Calculated results with some random noise added

[approximate HSE] monoclinic hafnia, Ti_{Hf}–V_{Hf} pair (remark: the host may rearrange around Ti_Hf–v_Hf(0); Ti_Hf–v_Hf can rearrange into a lower defect; the host may rearrange around v_Hf(0)): complex binding energy (neutral pair from neutral constituents, positive = bound) = 0.57 eV
[approximate HSE] wurtzite gallium(III) nitride in P6_3mc, #186, F_{N}–Fe_{Ga} pair: complex binding energy (n-type limit, EF = Ec, positive = bound) = 0.99 eV